Estimates for ideal, clean interfaces

At the estimated r2SCAN+rVV10 level, antifluorite Rh₂P(110)/hexagonal MoN(101̄0) shows an ideal work of separation (W_sep) of 3.02 J/m2.
According to estimated r2SCAN+rVV10, tetragonal Fe₂B(001)/rhombohedral Bi₂Se₃(0001) (remark: this method failed a lab check: work of separation) has an ideal work of separation (W_sep) of 1.83 J/m2.
At the estimated r2SCAN+rVV10 level, tetragonal Ta₄N₅(100)/tetragonal NbAs(001) shows an ideal work of separation (W_sep) of 3.84 J/m2.
According to estimated r2SCAN+rVV10, P63/mmc Ti2GaN(10-10) on Fm-3m LaMg3(110) has an ideal work of separation (W_sep) of 1.74 J/m2.